This document contains no calculations or measurements, only machine-learned estimates of what each named method would give. Some random noise has been added.

In the ML-HSE06 description of Cu occupying one Si site with Sc substituting for Si as its nearest neighbour in SiGe, ordered as zinc blende (the real alloy is random), the binding energy (neutral pair relative to its separate neutral parts, positive if bound) is 0.8 eV.
Modelling substitutional Y and one Si atom in place of a host Ge atom on neighbouring sites in germanium with ML-HSE06, one finds that the pair binding strength (energy by which the neutral pair lies below its separate neutral constituents) is 0.3 eV.
The ML-HSE06 total neutral-cluster binding energy for the AsBe3V cluster in silicon is about 6.7 eV.
This section concerns a single Se2NV defect in germanium (remark: all defects neutral), whose total vacancy-dopant binding energy in ML-HSE06 is 6.28 eV.
With the ML-HSE06 functional, the binding energy for Ge (Fd-3m) with a single As atom replacing Ge sitting right next to the Pd_Ge substitutional defect (remark: all defects neutral) works out to 1.79 eV.
Evaluating the pairwise binding energy for Fe substituting for Ge and one Sr atom in place of a host Si atom on neighbouring sites in SiGe, ordered as zinc blende (the real alloy is random) (remark: all defects neutral) with ML-HSE06 gives about 1.8 eV.
Entry for a complex of O substituting for Si and a single Bi atom replacing Si at nearest-neighbour separation in SiGe, ordered as zinc blende (the real alloy is random): ML-HSE06 pair dissociation energy (energy needed to split the neutral pair into isolated neutral defects) = 0.94 eV.
In the ML-HSE06 description of the Ru-on-Si substitution next to substitutional F in Si (remark: all defects neutral), the binding energy is 2.5 eV.
Method: ML-HSE06; property: binding energy of the added interstitial; structure: the S interstitial added to the As4V cluster in silicon (remark: all defects neutral); value: 0.4 eV.
The predicted pair binding energy (energy of the isolated neutral defects minus that of the neutral pair) for the first-neighbour pair formed by a single Mo interstitial and an interstitial Cr atom in Ge, using ML-HSE06, is 1.7 eV.
